Within ML-r2SCAN with HSE06 band edges, GaN(000-1) contacted by RhTe2 (remark: this method failed a lab check) is found to have an n-type barrier height of 2.3 eV.

Ta2B on AlGaAs2(001) was studied in ML-r2SCAN with HSE06 band edges (remark: this method failed a lab check), where its n-type barrier height equals 0.8 eV.

AlP(110) contacted by LaZn5 was studied in ML-r2SCAN with HSE06 band edges (remark: this method failed a lab check), where its n-type barrier height equals 0.6 eV.

Si(111) contacted by TaNi2Ga, with interfacial B was studied in ML-r2SCAN with HSE06 band edges (remark: this method failed a lab check), where its n-type barrier height equals 0.5 eV.

GaP(100) contacted by Mo3S4 was studied in ML-r2SCAN with HSE06 band edges (remark: this method failed a lab check), where its n-type barrier height equals 1.3 eV.

CdSe(0001) contacted by La2Ni3 was studied in ML-r2SCAN with HSE06 band edges (remark: this method failed a lab check), where its n-type barrier height equals -0.6 eV.

Within ML-r2SCAN with HSE06 band edges, La2Sb on c-BN(001) (remark: this method failed a lab check) is found to have an n-type barrier height of 3.5 eV.

Within ML-r2SCAN with HSE06 band edges, AlN(10-10) contacted by PtBi (remark: this method failed a lab check) is found to have an n-type barrier height of 3.3 eV.

Within ML-r2SCAN with HSE06 band edges, AlGaAs2(001) contacted by TiPt3 (remark: this method failed a lab check) is found to have an n-type barrier height of 0.9 eV.

Within ML-r2SCAN with HSE06 band edges, AlGaSb2(110) contacted by YIr2 (remark: this method failed a lab check) is found to have an n-type barrier height of 0.4 eV.

β-Ga2O3(100) contacted by ScPt was studied in ML-r2SCAN with HSE06 band edges (remark: this method failed a lab check), where its n-type barrier height equals 0.1 eV.

O-terminated diamond(100) contacted by Ti2AlC was studied in ML-r2SCAN with HSE06 band edges (remark: this method failed a lab check), where its n-type barrier height equals 3.5 eV.

Within ML-r2SCAN with HSE06 band edges, AlGaN2(10-10) contacted by ScNi2Ga (remark: this method failed a lab check) is found to have an n-type barrier height of 1.7 eV.

Within ML-r2SCAN with HSE06 band edges, ScNiGa2 on SiGe(110) (remark: this method failed a lab check) is found to have an n-type barrier height of 0.5 eV.

GaN(0001) contacted by Mo2C was studied in ML-r2SCAN with HSE06 band edges (remark: this method failed a lab check), where its n-type barrier height equals 1.2 eV.

Within ML-r2SCAN with HSE06 band edges, GaP(100) contacted by GdB2 (remark: this method failed a lab check; 4f levels left out) is found to have an n-type barrier height of 1.0 eV.